Machine-learning estimates, not calculations

| formula | symmetry | system | theory | remark | result |
|---|---|---|---|---|---|
| low quartz (SiO2) | - | complex of an As substitutional on Si and a C interstitial | ML-HSE | - | Eb for As(Si)′ + C(i)′′ -> (As(Si)-C(i))′′′ (energy released on pairing) -0.42 eV |
| monoclinic HfO2 | P2_1/c, monoclinic | complex of antisite O on the Hf sublattice and a H interstitial | estimated HSE | shallow levels aren't counted | transition level (4−/5−) above Ev 5.07 eV |
| ordered Hf0.5Zr0.5O2 | Pc, monoclinic | complex of a Ba substitutional on Zr and an Y substitutional on Zr, an ordered alloy | surrogate HSE | - | Eb for Ba(Zr)′′ + Y(Zr)′ -> (Ba(Zr)-Y(Zr))′′′ (energy released on pairing) -0.27 eV |
| w-AlN | - | complex of a N vacancy and a K interstitial | surrogate HSE | - | Eb for V(N)• + K(i)• -> (V(N)-K(i))•• (energy released on pairing) -0.02 eV |
| beta-Si3N4 | - | complex of an As substitutional on N and a Br substitutional on N | ML-HSE | - | Eb for Fermi energy at the conduction band edge (energy released on pairing) 0.26 eV |
| wurtzite GaN | P6_3mc, hexagonal | complex of a K substitutional on Ga and a W substitutional on Ga | estimated HSE | - | Eb for K(Ga)′ + W(Ga)•• -> (K(Ga)-W(Ga))• (energy released on pairing) 2.54 eV |
| zincblende GaAs | F-43m, cubic | complex of an O substitutional on As and an Y substitutional on Ga | ML-HSE | - | Eb for neutral defects (energy released on pairing) 1.06 eV |
| 4H-SiC | - | complex of a Ga substitutional on Si and a Be interstitial | ML-estimated HSE | - | Eb for Ga(Si)′ + Be(i)× -> (Ga(Si)-Be(i))′ (energy released on pairing) 0.17 eV |